Estimates, from a fitted model

Columns: ML-estimated elastic stiffness c_11 [GPa]; ML-estimated bulk modulus [GPa]
lithium vanadium chromium fluoride Li₂VCr₂F₁₃ 63, 32
Sb₂Ge 67, 40
InBP₂ 158, 110
magnesium lead oxide MgPbO₃ 255, 140
MgTa 167, 90
intermetallic Hf₂Ni₂Sn₃ 211, 130
I41/amd SnSiO4 339, 190
thulium sulfide TmS₃ 118, 55
Tl₅Cd₂I₄Br₅ 27.0, 17
potassium yttrium oxide KYO₂ 206, 80
SbS 47.8, 27
potassium barium fluoride KBaF₃ 77, 40
La₂Sc₂Fe₂B₄Se₁₅ 87, 55
intermetallic LuMn₄Al₈ 231, 110
intermetallic Yb₀.₉₆Ce₀.₀₄ 26.4, 17
copper nickel oxide Cu₁.₇Ni₀.₃O 134, 120